amorphous 95.3HfO2·4.7Li2O by ML-DFT-r2SCAN (remark: a learned potential made the glass) -> static dielectric constant 18.8